BaCa$_{3}$Ni$_{4}$(SO$_{4}$)$_{8}$ in C2, No. 5; ML-HSE; predicted E$_{gap}$ 5.55 eV
Fm-3m LaSe(100) on P4/nmm WO3(001); ML-r²SCAN+rVV10 (remark: this method failed a lab check); ideal work of separation 2.10 J m-2
Ca2SiO4 in P21/c, N on Si's site, in the growth that favours it most; ML-r²SCAN with HSE06 band edges (remark: further charges may be stable); formation energy (E$_{F}$ = E$_{g}$/2) 4.70 eV
SrNaCoF$_{6}$ in Cc, No. 9; ML-r²SCAN; electron effective mass m* 48 m_e
ScW6Ru7 in R-3, (10-10) surface; ML-r²SCAN; electron work function 4.31 eV
CsKAuSn$_{2}$In$_{4}$ in I4mm, No. 107; ML-r²SCAN+rVV10; modulus of rigidity 14.3 GPa
amorphous As20Si7Te73; ML-r²SCAN+rVV10 (remark: a learned potential made the glass); tensile modulus 18.6 GPa
ZrHSeCl in R3m, No. 160; ML-r²SCAN+rVV10; effective mass (holes) 0.86 m_e
SrLa3VO8 in Cmcm; ML-r²SCAN; formation enthalpy -3.42 eV/atom
BaSrLa$_{4}$S$_{8}$ in I$\bar{4}$2d, No. 122; ML-r²SCAN (remark: without LO-TO splitting); ω$_{max}$(Γ) 284 cm⁻¹
Sb$_{16}$Se$_{21}$S$_{3}$ in P$\bar{1}$, No. 2, K interstitial (K$_\text{i}$); an ML model of the study of a defect (r²SCAN+rVV10, against HSE06's band edges) (remark: further charges may be stable); E$_{form}$ (mid-gap Fermi level, growth conditions favoring the defect) 1.69 eV
ZnCuRh4 in I4/mmm, (116) surface; ML-r²SCAN; electron work function 4.90 eV